To the reader: each result here is what a machine-learned model estimates the named functional would give, not a calculation or measurement. Some random noise has been added.

If you need the pairing energy (isolated neutral defects minus neutral pair, positive if bound) for ZnTe containing interstitial Pd and the C_Te substitutional defect as nearest neighbours, ML-predicted HSE06 gives 1.69 eV.
Applied to substitutional N on the Si site at the plane of contact between Ni3Ge and Si(111) (remark: an idealized interface), ML-predicted r2SCAN gives the segregation energy (minimum dopant energy over interface sites minus its energy within the semiconductor) as -1.7 eV.
For the MoN/Si(001) heterointerface hosting P on a host lattice site (remark: an idealized interface), ML-predicted r2SCAN gives the dopant segregation energy (positive if the dopant prefers the semiconductor interior to every interface site) as -1.4 eV.
[ML-predicted HSE06] The pairwise binding energy for Sb at a site normally held by C as a nearest neighbour of an extra Ni atom between lattice sites in C (remark: all defects neutral) is about 1.7 eV.
The table lists the ML-predicted HSE06 binding energy for SiGe, ordered as zinc blende (the real alloy is random) containing one H atom in an interstitial position and Cd occupying one Si site as nearest neighbours (remark: all defects neutral) as about 1.6 eV.
The ML-predicted r2SCAN functional places the work of adhesion (energy per area to part the interface into relaxed surfaces, leaving the impurity where the energy is lower) for a layer of Cr(110) on a substrate of NbO(110) (niobium monoxide structure) with H at an areal density of 13.3 nm^-2 sandwiched between them (remark: not checked against measurements) at 2.55 J/m².
What does ML-predicted r2SCAN give for the segregation energy (final minus initial energy as the dopant leaves the semiconductor interior for the best interface site) of one H atom in an interstitial position where NiSi2 meets Ge(110) (remark: an idealized interface)? -1.3 eV.
The ML-predicted HSE06 number for the neutral complex binding energy of Cu on the Ge sublattice directly beside substitutional C on the Si site in SiGe, ordered as zinc blende (the real alloy is random) is 0.33 eV.
